{"formula": "monoclinic Ge(SO3)2", "sg": "P21/c, no. 14", "case": "Ga_Ge defect", "xc": "ML-r²SCAN with HSE06 band edges", "remark": "further charges may be stable", "(0/−) thermodynamic transition level below the conduction band edge [eV]": 3.4}
{"formula": "cubic In7GaP8", "sg": "F-43m, no. 216", "case": "C_P defect", "xc": "ML-r²SCAN+rVV10 with HSE06 band edges", "remark": "further charges may be stable", "(0/−) thermodynamic transition level below the conduction band edge [eV]": 1.4}
{"formula": "orthorhombic RbAgZrS3", "sg": "Cmcm, no. 63", "case": "V_Ag defect", "xc": "ML-HSE06", "remark": "further charges may be stable", "(0/−) thermodynamic transition level below the conduction band edge [eV]": 1.7}
{"formula": "In2SnSe", "sg": "I-42d", "case": "Se on In's site", "xc": "ML-DD-RSH-CAM", "remark": "further charges may be stable", "(0/−) thermodynamic transition level below the conduction band edge [eV]": 0.1}
{"formula": "hexagonal indium monoantimonide", "sg": "P63mc, no. 186", "case": "Sn_In defect", "xc": "ML-HSE06", "remark": "further charges may be stable", "(0/−) thermodynamic transition level below the conduction band edge [eV]": 0.0}
{"formula": "tetragonal AgIrZnSiS4", "sg": "I-4, no. 82", "case": "Cr_Zn defect", "xc": "ML-HSE06", "remark": "further charges may be stable", "(0/−) thermodynamic transition level below the conduction band edge [eV]": 0.4}
{"formula": "triclinic Ag2VO2(SbO4)", "sg": "P-1, no. 2", "case": "F_O defect", "xc": "ML-HSE06", "remark": "further charges may be stable", "(0/−) thermodynamic transition level below the conduction band edge [eV]": 0.5}
{"formula": "cubic Al4AsP3", "sg": "P-43m, no. 215", "case": "P_Al defect", "xc": "ML-HSE06", "remark": "further charges may be stable", "(0/−) thermodynamic transition level below the conduction band edge [eV]": 0.0}
{"formula": "hexagonal gallium(III) antimonide", "sg": "P63mc, no. 186", "case": "Ag_Ga defect", "xc": "ML-HSE06", "remark": "further charges may be stable", "(0/−) thermodynamic transition level below the conduction band edge [eV]": 0.8}
{"formula": "SnTe", "sg": "Pnma", "case": "Al on Sn's site", "xc": "ML-DD-RSH-CAM", "remark": "further charges may be stable", "(0/−) thermodynamic transition level below the conduction band edge [eV]": 0.2}
{"formula": "monoclinic Sr2ZnBiP", "sg": "P21/m, no. 11", "case": "Cr_Zn defect", "xc": "ML-HSE06", "remark": "further charges may be stable", "(0/−) thermodynamic transition level below the conduction band edge [eV]": 0.4}
{"formula": "Sr6BeHf(RbO3)6", "sg": "R-3", "case": "O vacancy", "xc": "ML-r²SCAN with HSE06 band edges", "remark": "further charges may be stable", "(0/−) thermodynamic transition level below the conduction band edge [eV]": 1.6}
{"formula": "tetragonal Hf2Ni2GaAs", "sg": "I-42d, no. 122", "case": "Sn_Ga defect", "xc": "ML-HSE06", "remark": "further charges may be stable", "(0/−) thermodynamic transition level below the conduction band edge [eV]": 0.0}
{"formula": "orthorhombic lanthanum cobaltate", "sg": "Cmcm, no. 63", "case": "V_O defect", "xc": "ML-HSE06", "remark": "further charges may be stable", "(0/−) thermodynamic transition level below the conduction band edge [eV]": 0.8}
{"formula": "SSe", "sg": "P1", "case": "Sb on Se's site", "xc": "ML-HSE06", "remark": "further charges may be stable", "(0/−) thermodynamic transition level below the conduction band edge [eV]": 1.2}
{"formula": "tetragonal Cu4SiP8", "sg": "I41/a, no. 88", "case": "Ge_P defect", "xc": "ML-r²SCAN with HSE06 band edges", "remark": "further charges may be stable", "(0/−) thermodynamic transition level below the conduction band edge [eV]": 1.7}
{"formula": "Zn2P2S6", "sg": "C2/m", "case": "As on S's site", "xc": "ML-HSE06", "remark": "further charges may be stable", "(0/−) thermodynamic transition level below the conduction band edge [eV]": 2.0}
{"formula": "rhombohedral InAlSb2", "sg": "R3m, no. 160", "case": "Mg_In defect", "xc": "ML-r²SCAN+rVV10 with HSE06 band edges", "remark": "further charges may be stable", "(0/−) thermodynamic transition level below the conduction band edge [eV]": 1.1}
{"formula": "rhombohedral Al4La6O15", "sg": "R3, no. 146", "case": "O_i defect", "xc": "ML-HSE06", "remark": "further charges may be stable", "(0/−) thermodynamic transition level below the conduction band edge [eV]": 3.5}
{"formula": "cubic Au3NbTe4", "sg": "P-43m, no. 215", "case": "W_Nb defect", "xc": "ML-HSE06", "remark": "further charges may be stable", "(0/−) thermodynamic transition level below the conduction band edge [eV]": 0.3}
{"formula": "cubic KY3F10", "sg": "Fm-3m, no. 225", "case": "O_F defect", "xc": "ML-HSE06", "remark": "further charges may be stable", "(0/−) thermodynamic transition level below the conduction band edge [eV]": 5.6}
{"formula": "monoclinic Ag2Al2Te3O", "sg": "C2, no. 5", "case": "V_Te defect", "xc": "ML-HSE06", "remark": "further charges may be stable", "(0/−) thermodynamic transition level below the conduction band edge [eV]": 0.7}
{"formula": "NaSbF4", "sg": "C2/c", "case": "O on F's site", "xc": "ML-r²SCAN with HSE06 band edges", "remark": "further charges may be stable", "(0/−) thermodynamic transition level below the conduction band edge [eV]": 3.5}
{"formula": "trigonal BiGaTeO6", "sg": "P312, no. 149", "case": "N_Te defect", "xc": "ML-r²SCAN with HSE06 band edges", "remark": "further charges may be stable", "(0/−) thermodynamic transition level below the conduction band edge [eV]": 2.8}
{"formula": "Ca6ZrO8", "sg": "Fm-3m", "case": "interstitial Zr", "xc": "ML-DD-RSH-CAM", "remark": "further charges may be stable", "(0/−) thermodynamic transition level below the conduction band edge [eV]": 0.9}
{"formula": "Ba5Ta4O15", "sg": "P-3m1", "case": "Mn on Ta's site", "xc": "ML-r²SCAN with HSE06 band edges", "remark": "further charges may be stable", "(0/−) thermodynamic transition level below the conduction band edge [eV]": 3.1}
{"formula": "tetragonal CuGa3P2Se2", "sg": "P-4m2, no. 115", "case": "P_Se defect", "xc": "ML-r²SCAN+rVV10 with HSE06 band edges", "remark": "further charges may be stable", "(0/−) thermodynamic transition level below the conduction band edge [eV]": 1.1}
{"formula": "cubic aluminium antimonide", "sg": "F-43m, no. 216", "case": "Ti_Al defect", "xc": "ML-HSE06", "remark": "further charges may be stable", "(0/−) thermodynamic transition level below the conduction band edge [eV]": 0.7}
{"formula": "AlAs", "sg": "F-43m", "case": "Ag on Al's site", "xc": "ML-HSE06", "remark": "further charges may be stable", "(0/−) thermodynamic transition level below the conduction band edge [eV]": 1.5}
{"formula": "monoclinic CaMgGe2O6", "sg": "C2/c, no. 15", "case": "N_O defect", "xc": "ML-HSE06", "remark": "further charges may be stable", "(0/−) thermodynamic transition level below the conduction band edge [eV]": 3.1}
{"formula": "monoclinic CaEr2Se4", "sg": "Cm, no. 8", "case": "Mn_Er defect", "xc": "ML-r²SCAN+rVV10 with HSE06 band edges", "remark": "further charges may be stable; 4f levels left out", "(0/−) thermodynamic transition level below the conduction band edge [eV]": 1.5}
{"formula": "triclinic AgP10", "sg": "P-1, no. 2", "case": "O_P defect", "xc": "ML-r²SCAN+rVV10 with HSE06 band edges", "remark": "further charges may be stable", "(0/−) thermodynamic transition level below the conduction band edge [eV]": 0.6}